| Compound | Space group | System | Functional | Remark | Result |
|---|---|---|---|---|---|
| junction between Al0.875Ga0.125As0.6875P0.3125 and AlAs, strained to GaAs0.34P0.66 (110) | - | - | ML-HSE06 with spin–orbit coupling | this method failed a lab check | hole barrier from the first layer into the second -0.1 eV |
| MnS2BrO6F7 | No. 2 | - | ML-r2SCAN+rVV10 | without LO-TO splitting | highest zone-center phonon 1241 cm⁻¹ |
| amorphous Al66Si34 oxynitride with 18% N | - | - | ML-r2SCAN+rVV10 | a learned potential made the glass | density 2.9 g/cm³ |
| Mg2Sr2Ge | No. 164 | neutral Sr vacancy, Sr-rich | ML-r²SCAN | - | formation energy 1.4 eV |